Machine-learning estimates, not calculations

compound & theory & remark & work of separation [J/m²] \\
\hline
NiAl (110) bonded to Cu$_2$O (111) & surrogate r2SCAN+rVV10 & this method failed a lab check: a work of adhesion's change between two substrates & 2.2 \\
Pd(111) on YAlO3(100) (orthorhombic perovskite structure) & surrogate r2SCAN+rVV10 & this method failed a lab check: a work of adhesion's change between two substrates & 1.4 \\
K (100)/Na$_2$PtO$_2$ (001) interface & surrogate r2SCAN+rVV10 & this method failed a lab check: work of separation & 0.4 \\
Ce (001) bonded to ZrN (110) & surrogate r2SCAN+rVV10 & this method has passed no lab check, and failed one on pairs that react & 2.9 \\
TbMg (110)/Ru (0001) interface & surrogate r2SCAN+rVV10 & - & 3.7 \\
PtSe$_2$ (0001)/hexagonal La (0001) interface & surrogate r2SCAN+rVV10 & - & 2.2 \\
AgAlSe$_2$ (101)/AlInAs$_2$ (100) [zincblende (110)] interface & surrogate r2SCAN+rVV10 & - & 0.5 \\
Ir (111) bonded to TaN-ended tungsten carbide-structured TaN (10$\bar{1}$1) & surrogate r2SCAN+rVV10 & this method has passed no lab check, and failed one on pairs that react & 3.8 \\
SbI$_3$ (10$\bar{1}$1)/InBO$_3$ (10$\bar{1}$4) interface & surrogate r2SCAN+rVV10 & - & 0.5 \\
cubic CuI (100)/BaZnO$_2$ (10$\bar{1}$2) interface & surrogate r2SCAN+rVV10 & - & 0.8 \\
VN (100)/Co$_2$MnSn (100) interface & surrogate r2SCAN+rVV10 & - & 4.5 \\
K$_2$S$_3$ (110)/Rb$_2$S$_3$ (110) interface & surrogate r2SCAN+rVV10 & - & 0.5 \\